Li2USe3 [Immm] by ML-r2SCAN+rVV10 → maximum integrated spin magnetization within an atomic sphere 2.0 Bohr magnetons
La10Sc8Al10Ni3 [F-43m] by ML-DFT-r2SCAN → maximum integrated spin magnetization within an atomic sphere 0.2 Bohr magnetons
Rb2K3PuO6 [C2/m] by ML-r2SCAN+U → maximum integrated spin magnetization within an atomic sphere 1.2 Bohr magnetons
Sr8NiCo2 [C2/m] by ML-DFT-r2SCAN → maximum integrated spin magnetization within an atomic sphere 1.6 Bohr magnetons
Mn2Si5 [P6_3/mmc] by ML-DFT-r2SCAN → maximum integrated spin magnetization within an atomic sphere 1.2 Bohr magnetons
CsCo4As4 [Cmmm] by ML-DFT-r2SCAN → maximum integrated spin magnetization within an atomic sphere 1.0 Bohr magnetons
Al2Fe5NiGe3 [Ama2] by ML-DFT-r2SCAN → maximum integrated spin magnetization within an atomic sphere 2.6 Bohr magnetons
SrFe3(ZrO3)4 [R32] by ML-r2SCAN+U → maximum integrated spin magnetization within an atomic sphere 3.4 Bohr magnetons
Ca2Y2CuPtO8 [Pnma] by ML-r2SCAN+U → maximum integrated spin magnetization within an atomic sphere 0.6 Bohr magnetons
BiNiNbO6 [P42nm] by ML-r2SCAN+U → maximum integrated spin magnetization within an atomic sphere 1.7 Bohr magnetons
ThCuIn [F-43m] by ML-DFT-r2SCAN → maximum integrated spin magnetization within an atomic sphere 0.2 Bohr magnetons
CaCoAg [P-6] by ML-DFT-r2SCAN → maximum integrated spin magnetization within an atomic sphere 1.8 Bohr magnetons
Fe3As [C222_1] by ML-DFT-r2SCAN → maximum integrated spin magnetization within an atomic sphere 2.9 Bohr magnetons
MnSn2V3(TaO4)6 [P1] by ML-r2SCAN+U → maximum integrated spin magnetization within an atomic sphere 3.9 Bohr magnetons
MnCa [Pm-3m] by ML-DFT-r2SCAN → maximum integrated spin magnetization within an atomic sphere 3.9 Bohr magnetons
MnSiO [P1] by ML-DFT-r2SCAN → maximum integrated spin magnetization within an atomic sphere 3.6 Bohr magnetons